Estimates, from a fitted model

Columns: ML-estimated characteristic Debye temperature [K]; ML-estimated modulus of compression [GPa]; ML-estimated melting point T_m [kelvins]
CeSiAs = 304 80 1800
Li2InNi3 (P4332) = 319 96 1100
NiC8 = 822 158 1700
Rh6La4O19 = 415 162 1600
FeZrSb = 328 118 1700
Gd0.21Zr0.79 = 248 74 1700
Co2BeAs2 = 358 121 1300
Rh8V4Al = 393 230 1700